Estimated by a model fitted to DFT

formula  method  ideal work of separation (W_sep) [J/m^2]
Cmcm NiB(010) on Fm-3m Co2MnSn(110)  ML-predicted r2SCAN+rVV10  3.24